ML estimates for known or invented materials (not first-principles results)

| formula | space group | system | method | remark | result |
|---|---|---|---|---|---|
| 2L-Ti5P2Se4 | - | - | ML-r²SCAN+rVV10 | this method failed a lab check | W_sep 0.389 J/m2 |
| Sr7W4O19 | C2/m | Nb on W's site | an ML model of the study of a defect (r²SCAN, against HSE06's band edges) | further charges may be stable | defect formation energy E_f (EF at midgap, most favorable chemical potentials) 0.60 eV |
| amorphous Si55W31B14 oxynitride with 29% N | - | - | ML-r²SCAN+rVV10 | a learned potential made the glass | formation energy per atom (E_form) -2.10 eV per atom |
| Mn4NbSbO9 | P-1 | at 300 K | ML-r²SCAN+U | - | isotopically pure κph 2.81 W/mK |